Properties predicted by machine learning for known or invented materials:

Crystal & Space group & System & Functional & Remark & Result \\
\hline
Na2LiY3O6 & P-1 & at 300 K & ML-DFT (r2SCAN) & - & isotopically pure lattice thermal conductivity 2.6 W/(m K) \\
amorphous Zr69Hf20Si11 oxide & - & - & ML-r2SCAN+rVV10 & a learned potential made the glass & density 6.0 g/cm³ \\
NaMnO$_4$ & P2$_1$/c, no. 14 & - & ML-r2SCAN+rVV10 & - & bulk modulus 26 GPa \\
Co(0001)/1L-PdSe$_2$ contact & - & - & ML-r2SCAN+rVV10 & - & unrelaxed work of separation 3.0 J/m² \\